Properties predicted by machine learning for possibly hypothetical materials

[ML-HSE06] trigonal C9 Cu2 Si8 (No. 156): predicted bandgap energy = 0.6 eV
[ML-r2SCAN+U] monoclinic Al3 Bi11 O30 V2 (No. 12): E_form = -1.8 eV/atom
[ML-r2SCAN+rVV10] monoclinic Cs3 I10 Na3 Rb4 (No. 12): E_form = -1.6 eV/atom
[ML-r2SCAN+rVV10 with HSE06 band edges] monolayer InSe on RuAl(110) (remark: this method failed a lab check): n-type Schottky barrier = 0.8 eV
[ML-r²SCAN] amorphous Si58Al32Ta10 oxynitride with 33% N (remark: a learned potential made the glass): predicted Eg including tail states = 2.9 eV
[ML-r2SCAN+rVV10] La3Np2Hg4As3O20 (P-1): conduction-band effective mass = 15 m0
[ML-r²SCAN] WSi2/BeTe(001) Schottky contact: interfacial energy γ = 2.3 J m⁻²
[ML-HSE06 + spin-orbit coupling] In0.8125Ga0.1875As/In0.5625Al0.4375As0.25P0.75 on InP(001) (remark: this method failed a lab check): Ec(second layer) - Ec(first layer) = 0.9 eV
[ML-r2SCAN+rVV10] WMoSe2S2 (P-6m2), (11-28) surface: surface energy per unit area = 1.4 J m⁻²
[ML-r2SCAN+rVV10] rhombohedral La2 P1 Te1(10-14) (No. 166): workfunction = 2.8 eV
[an ML model of a learned potential] amorphous magnesium silicon oxide (Si/(Mg+Si) = 0.3): mass per unit volume = 2.8 g/cc
[ML-r²SCAN] monoclinic RuO4 (ruthenium(VIII) oxide) (No. 15): predicted bandgap energy = 2.7 eV